At the ML-HSE06+SOC level, In0.8125Ga0.1875As/CdS0.5Te0.5 on InP(001) (remark: this method failed a lab check) shows a conduction band offset ΔE_c (positive if lower in In0.8125Ga0.1875As) of 0.5 eV.
At the ML-DFT (r2SCAN) level, Zr2CN(112) surface (I4_1/amd) shows an E_vac − E_F of 2.7 eV.
At the ML-r²SCAN with HSE06 band edges level, interstitial Cu in VCuSi12Ni9O44 (R-3m) (in the growth that favours it most) (remark: further charges may be stable) shows a defect formation energy E^f for a mid-gap Fermi level of 0.9 eV.
At the ML-r²SCAN with hybrid band edges level, amorphous Hf0.8Pr0.2O1.9 on monolayer WS2 (remark: a learned potential made the glass; this method failed a lab check; 4f levels left out) shows a conduction-edge offset (barrier for electrons) of 2.4 eV.
At the ML-DFT (r2SCAN) level, Co7InN2 (Fm-3m) shows a ħω_p of 2.6 eV.
At the ML-DFT (r2SCAN) level, Ca2Au3Sn (P6_3/mmc) shows a ħω_p of 3.8 eV.
According to ML-DFT (r2SCAN), Zr2CO (R-3m) has a ΔE_f of -1.9 eV/atom.
At the ML-r²SCAN+rVV10 level, WOS (P-6m2) (at 300 K) shows a κ_L (isotopically pure) of 157 W/mK.
At the ML-r²SCAN+rVV10 level, the Bi_Ni + Ni_Bi antisite pair in Ca2Y4Ni2Bi3Pd (I-4m2) (charge: 0) shows an energy required to interchange two atoms on nearby lattice sites of 2.6 eV.
According to ML-DFT (r2SCAN), RuRh5Pt6 (Immm) has an estimated energy gap of 0.0 eV.
According to ML-DFT (r2SCAN), the interface between vanadium digermanide and indium phosphide (110) has an interface energy of 1.1 J/m2.
According to ML-r²SCAN with HSE06's shift, Si0.69B0.28Zr0.03O0.491N0.912 glass (remark: a learned potential made the glass; this method failed a lab check) has an estimated optical band gap E_g from the Tauc plot of 4.1 eV.
According to ML-DFT (r2SCAN), a dilute Bi solute in Nb (Im-3m) has a solution energy E_sol (elemental solute reference) of -0.1 eV.
At the ML model of a dielectric-dependent hybrid+SOC level, the β-Ga1.5Al0.5O3–β-Ga0.75Al1.25O3 heterointerface, strained to β-Al1.5In0.5O3 (001) (remark: this method failed a lab check) shows a conduction band offset ΔE_c (positive if lower in β-Al0.5Ga1.5O3) of 0.7 eV.
At the ML-r²SCAN+rVV10 level, YBe[BO3(OH)](OH) (P2_1) shows a rigidity modulus of 77 GPa.
At the ML-RPBE level, Hf5Pd2Sn(001) surface (Fmmm) shows a RPBE adsorption energy of H of -0.8 eV.